Output of a DFT surrogate for known or invented materials:

Calculations on Ta2AlC on ZnS(001) with ML-r2SCAN with HSE06 band edges (remark: this method failed a lab check) yield an electron barrier of 0.95 eV.

With ML-r2SCAN with HSE06 band edges, we obtain for VNi$_2$Ga on an AlN(0001) substrate (remark: this method failed a lab check) an electron barrier of 2.40 eV.

Calculations on TiNi$_3$ on a diamond(100) substrate with ML-r2SCAN with HSE06 band edges (remark: this method failed a lab check) yield an electron barrier of 4.31 eV.

With ML-r2SCAN with HSE06 band edges, we obtain for Pd$_2$B on an InGaP$_2$(110) substrate (remark: this method failed a lab check) an electron barrier of 0.89 eV.

With ML-r2SCAN with HSE06 band edges, we obtain for ZrOs$_2$ on an AlN(0001) substrate (remark: this method failed a lab check) an electron barrier of 2.89 eV.

Calculations on PdSn$_3$ on a GaP(110) substrate with ML-r2SCAN with HSE06 band edges (remark: this method failed a lab check) yield an electron barrier of 1.38 eV.

With ML-r2SCAN with HSE06 band edges, we obtain for ScAs on a 4H-SiC(000$\bar{1}$) substrate (remark: this method failed a lab check) an electron barrier of 2.25 eV.

With ML-r2SCAN with HSE06 band edges, we obtain for Pd$_2$Ga on a Si(100) substrate (remark: this method failed a lab check) an electron barrier of 0.61 eV.

With ML-r2SCAN with HSE06 band edges, we obtain for YTe on an O-terminated diamond(111) substrate (remark: this method failed a lab check) an electron barrier of 3.94 eV.

With ML-r2SCAN with HSE06 band edges, we obtain for ZrB$_2$ on a Si(111) substrate, with Sn segregation (remark: this method failed a lab check) an electron barrier of 0.40 eV.

Calculations on InP$_3$ on a GaAs(100) substrate with ML-r2SCAN with HSE06 band edges (remark: this method failed a lab check) yield an electron barrier of 0.66 eV.

With ML-r2SCAN with HSE06 band edges, we obtain for TiCr$_2$ on a Ga$_2$AsSb(001) substrate (remark: this method failed a lab check) an electron barrier of 0.13 eV.

With ML-r2SCAN with HSE06 band edges, we obtain for HfRh$_3$ on a Si(100) substrate, with Bi segregation (remark: this method failed a lab check) an electron barrier of 0.51 eV.

Calculations on Ni$_3$B on a Si(110) substrate, with S segregation with ML-r2SCAN with HSE06 band edges (remark: this method failed a lab check) yield an electron barrier of 0.41 eV.

With ML-r2SCAN with HSE06 band edges, we obtain for CaAg on a β-Ga$_2$O$_3$(100) substrate (remark: this method failed a lab check) an electron barrier of 0.06 eV.

Calculations on Mo$_5$Si$_3$ on a β-Ga$_2$O$_3$(010) substrate with ML-r2SCAN with HSE06 band edges (remark: this method failed a lab check) yield an electron barrier of 0.48 eV.

With ML-r2SCAN with HSE06 band edges, we obtain for HfSi on an AlGaN$_2$(0001) substrate (remark: this method failed a lab check) an electron barrier of 1.37 eV.

With ML-r2SCAN with HSE06 band edges, we obtain for HfRu on an AlGaN$_2$(0001) substrate (remark: this method failed a lab check) an electron barrier of 1.36 eV.

Calculations on V$_3$Ge on an AlSb(110) substrate with ML-r2SCAN with HSE06 band edges (remark: this method failed a lab check) yield an electron barrier of 0.87 eV.

With ML-r2SCAN with HSE06 band edges, we obtain for Zr$_5$Te$_4$ on a β-Ga$_2$O$_3$($\bar{2}$01) substrate (remark: this method failed a lab check) an electron barrier of -0.22 eV.

Calculations on TiGa$_3$ on a diamond(100) substrate with ML-r2SCAN with HSE06 band edges (remark: this method failed a lab check) yield an electron barrier of 3.95 eV.

Calculations on Hf5Sn3 on Si(111) with ML-r2SCAN with HSE06 band edges (remark: this method failed a lab check) yield an electron barrier of 0.40 eV.

Calculations on NiZn on a 3C-SiC(100) substrate with ML-r2SCAN with HSE06 band edges (remark: this method failed a lab check) yield an electron barrier of 0.64 eV.

With ML-r2SCAN with HSE06 band edges, we obtain for ZrOs on an O-terminated diamond(111) substrate (remark: this method failed a lab check) an electron barrier of 4.04 eV.